Compound  Space group  Functional  Compression modulus [GPa]
orthorhombic Au8Ga2Mg  #44  ML-r2SCAN+rVV10  129
monoclinic NiPd6Se4  #4  ML-DFT-r2SCAN  116